ML-r²SCAN predicts that SmNiGaGe2 (space group I-4m2) has an absorption of a small sphere in water (400 to 700 nm) of 13.0 μm²/μm³.

ML-r²SCAN predicts that Ni5Zn4Mg (space group P4/mmm) has an elastic constant (C33) of 182 GPa.

ML-r²SCAN+rVV10 predicts that CuTa4Se8 (space group F-43m) has an interband ε2 (2 eV) of 7.7.

ML-r²SCAN predicts that SrCaSi8O18 (space group P321) has a size of hydrostatic d of 0.01 pC/N.

ML-r²SCAN predicts that AgTl3Cu4Te2O12 (space group C2/m) (temp. 300 K) has a frequency below which heat is carried (90%) of 325 cm-1.

ML-r²SCAN predicts that a V_Te⁰ center in La5Mn2Te2 (space group Cmce) (in the tellurium-rich limit) has a unrelaxed formation energy of 4.36 eV.

ML-r²SCAN gives Ca2FeRh3Sn4 (space group P-4m2) an interband ε2 (0.75 eV) of 54.

ML-r²SCAN predicts that AgBiZrS4 (space group Imma) has a bulk over shear modulus of 3.07.

ML-r²SCAN predicts that Zr4Rh7Sn6 (space group Im-3m) has an interband ε2 (1.5 eV) of 29.3.

ML-r²SCAN + SOC gives RaSr2PbCl8 (space group Pmmm) a conduction spin splitting of 0.0 meV.

ML-r²SCAN+rVV10 gives Sb3S2 (space group I4/mmm) a plasmonic quality −ε1/ε2 at 633 nm of 0.14.

ML-r²SCAN gives Ti3Nb2Mo3 (space group Immm) a size of the spin polarisation at Fermi level of 2.8 %.

ML-r²SCAN gives double perovskite Sr2AlSbO6 (temp. 300 K) a four phonon percent of heat carrying phonons scattering of 14.6.

ML-r²SCAN predicts that Ca3In2Sn7 (space group Cmmm) has an interband ε2 (0.5 eV) of 127.

ML-r²SCAN predicts that ZrPt2Si2 (space group P4/nmm) has an interband ε2 (0.5 eV) of 33.4.

ML-r²SCAN predicts that Ca3Mg2Al4 (space group C2/m) has an interband ε2 (1.5 eV) of 30.9.